Predictions of a model fitted to DFT for materials that may not exist (not simulated directly):

We ran ML-DFT (r2SCAN) on Zr5Rh3B (P6_3/mcm, hexagonal) and found that its T_lum (film thickness 10 nm) is 20.9 %.
When La5AgAl4 (P4/mmm) is calculated with ML-DFT (r2SCAN), the T_lum (film thickness 10 nm) is 20.4 %.
We ran ML-DFT (r2SCAN) on Ca2Pd3Ga (Cm, monoclinic) and found that its T_lum (film thickness 10 nm) is 34.9 %.
We ran ML-DFT (r2SCAN) on CaScAu (P-62m, hexagonal) and found that its T_lum (film thickness 10 nm) is 36.9 %.